Estimates from a network trained on simulations for known or invented materials (not calculations):

We ran ML-r²SCAN+rVV10 on F-43m InSb(100) on P4/nmm BiOCl(001) (remark: this method failed a lab check) and found that its ideal work of separation is 0.24 J/m².

When LaOBr(001) (P4/nmm) on top of CdS(100) (F$\bar{4}$3m) is calculated with ML-r²SCAN+rVV10 (remark: this method failed a lab check), the ideal work of separation is 0.43 J/m².

We ran ML-r²SCAN+rVV10 on LaCuOSe(101) (P4/nmm) on top of InN(10$\bar{1}$0) (P6$_{3}$mc), coincidence cell 2 (remark: this method failed a lab check) and found that its ideal work of separation is 1.27 J/m².

When Cs$_{2}$O(10$\bar{1}$4) (R$\bar{3}$m) on top of Ta$_{2}$Ni(110) (I4/mcm) is calculated with ML-r²SCAN+rVV10 (remark: this method failed a lab check), the ideal work of separation is 2.11 J/m².